Surrogate-model predictions for real and hypothetical materials.

## AlBiO3 (No. 161)
ML-DFT (r2SCAN) results
mean linear thermal expansion at 300 K: 9 ppm/K

## Be15Si7Sn7P30 (No. 82)
ML-DFT (r2SCAN) results
static permittivity: 11

## In0.75Ga0.25As/In0.5Al0.375Ga0.125As heterojunction on a (001) InP substrate
ML-HSE06+SOC results
remark: this method failed a lab check
electron barrier from the first layer into the second: 0.5 eV

## Ga3MnCe(112) (No. 119)
ML-r2SCAN+rVV10 results
work function: 4.1 eV

## double-layer CrTe3
ML-r2SCAN+rVV10 results
remark: this method failed a lab check
work of separation: 0.42 J/m²

## monolayer SnSe on PtTe
ML-r2SCAN+rVV10 with HSE06 band edges results
remark: this method failed a lab check
electron barrier: 1.2 eV

## C5H9Cl2O3V (No. 1)
ML-r2SCAN+rVV10 results
hole mass: 13 m_e

## La5Zn3Ga (P-31m)
ML-DFT (r2SCAN) results
energy of formation: -0.3 eV per atom

## C2/c Cu6Sn5(100) on I-42d AgAlS2(101)
ML-r2SCAN+rVV10 with HSE06 band edges results
remark: this method failed a lab check
electron barrier: 1.5 eV

## a-HfSiBOx (Hf:Si:B = 53:32:15)
ML-r2SCAN with HSE06's shift results
remark: a learned potential made the glass; this method failed a lab check
estimated Tauc gap: 5.9 eV

## P-421m AgYTe2(001) on Pmc21 ScAlN2(010) [wurtzite (10-10)]
ML-r2SCAN+rVV10 with HSE06 band edges results
valence offset (film less substrate): 1.3 eV

## amorphous Mg49Si44Ti7 oxide
an ML model of a learned potential results
density: 2.7 g/cm³